Machine-learning estimates, not calculations

1. ordered ferroelectric HfZrO$_{4}$, Ca hopping between interstitial positions, doubly positive: ML-estimated r2SCAN migration barrier 2.17 eV